crystal	space group	method	result
Rb<sub>2</sub>SnI<sub>3</sub>Cl	Pccm	ML-r2SCAN+rVV10	predicted band gap in the presence of spin-orbit coupling 1.44 eV
Hf<sub>3</sub>Pt<sub>4</sub>Si<sub>4</sub>	Immm	ML-r2SCAN	interband contribution to ε<sub>2</sub> at 0.75 eV 28.1
Mg4Zn2VO8	I4/mmm	ML-r2SCAN+U	maximum magnetic moment on an individual atom 0.81 μB
Co<sub>2</sub>Ni<sub>3</sub>O<sub>5</sub>	P6<sub>3</sub>/mmc	ML-r2SCAN+U	D<sub>calc</sub> 6.66 g/cm^3